Machine-learning estimates, not calculations

Formula & Theory & Remark & Work of separation [J/m²] \\
\hline
R-3m RbSmSe2(0001) on R-3m RbLuO2(0001) & surrogate r2SCAN+rVV10 & - & 0.5 \\
Nb4AlC3(0001) [P6_3/mmc] on a BaMg2Bi2(0001) [P-3m1] substrate & surrogate r2SCAN+rVV10 & this method failed a lab check: work of separation & 2.1 \\
silicon(111) [Fd-3m] on a boron phosphide (110) [F-43m] substrate & surrogate r2SCAN+rVV10 & - & 2.3 \\
rhodium(001) bonded to vanadium nitride (001) & surrogate r2SCAN+rVV10 & this method has passed no lab check, and failed one on pairs that react & 2.9 \\
Fe3Al2Si4(010) [Cmcm] on a barium zinc fluoride (010) [Cmc2_1] substrate & surrogate r2SCAN+rVV10 & this method failed a lab check: work of separation & 0.8 \\
NdMg2(111) [Fd-3m] on a Pt6Si5(001) [P2_1/m] substrate & surrogate r2SCAN+rVV10 & - & 3.5 \\
lead chloride (100) [Pnma] on a ScPdSb(110) [F-43m] substrate & surrogate r2SCAN+rVV10 & - & 1 \\
erbium(0001) [P6_3/mmc] on a tungsten disilicide (110) [I4/mmm] substrate & surrogate r2SCAN+rVV10 & - & 3.7 \\
Im-3m W(110) on Fd-3m Ti2C(110) & surrogate r2SCAN+rVV10 & - & 4.3 \\
P4/nmm Ta2Se(001) on Pm-3m TmIn3(111) & surrogate r2SCAN+rVV10 & - & 0.7 \\
strontium(001) bonded to tantalum pentoxide (100) & surrogate r2SCAN+rVV10 & this method failed a lab check: a work of adhesion's change between two substrates & 1.3 \\
lanthanum hafnate (110) [Fd-3m] on a cesium hydride (110) [Fm-3m] substrate & surrogate r2SCAN+rVV10 & - & 0.5 \\